Estimates, from a fitted model

For each compound: ML-estimated thermal conductivity κ [W m⁻¹ K⁻¹]; ML-estimated modulus of rigidity [GPa]; ML-estimated volume per atom [Å³]; ML-estimated coefficient of thermal expansion [10⁻⁶/K]
F-43m YSAs | 4.3 54 20.5 13
KTmSe2 | 2.9 26.0 28.0 16
ordered Ga0.75In0.25Sb | 8 29.4 29.8 6.5
TbNb4P12 | 5.7 93 16.17 9
LiCe6Co2Te17 | 0.9 22.8 29.0 16
CuH2S2 | 3.5 14.6 14.13 18
H2TiO3 | 3.0 38.0 9.13 16
CaCdSiO4 | 3.1 46.1 12.90 8
Nb3.95Ge0.05 | 39 35.6 18.09 7.5
silver monohydride | 3.5 19.0 11.25 25
Sr1.98Nb2La0.02O7 | 1.3 59 13.67 11
Cr0.75CuSn1.25S4 | 1.2 32.2 19.31 11
K0.3Li0.7F | 4.3 28.5 11.69 32
Tl3SbSe3 | 0.32 6.4 29.5 22
Rb3Bi2I6Cl3 | 0.24 6.9 40.8 33
C2/m Ta2ZnS6 | 3.3 22.8 20.6 12